We used a machine-learned model to estimate what the named method would give for every value below; these are not calculations or measurements. Some random noise has been added.

Evaluating the complex binding energy (sum of the two neutral formation energies minus that of the neutral pair) for bulk hexagonal BN with Mg occupying one B site sitting right next to one Sb atom in place of a host B atom with ML-HSE06 gives 4.66 eV.
The segregation energy (final minus initial energy as the dopant leaves the semiconductor interior for the best interface site) for the Pd_i defect at the interface between PdCoO2 and Si(111) (remark: an idealized interface), according to ML-r2SCAN, is -1.05 eV.
For a defect pair in SiGe with the Mn_i defect next to interstitial Ta, the ML-HSE06 defect-pair binding energy (all species neutral, positive for attraction) is 0.9 eV.
Checked the ML-HSE06 attachment energy (one extra neutral interstitial joining a neutral cluster, positive if bound) for a single B interstitial held at a single Zn4V defect in silicon and got 2.55 eV.
